Estimated by a model fitted to DFT

According to estimated r²SCAN+rVV10, B₁₃C₂ (011̄2) [R3̄m] grown on ScAl₃N₄ (010) [Cm] [wurtzite (11-20)] (remark: this method failed a lab check: work of separation) has a work of separation W_sep of 3.69 J/m2.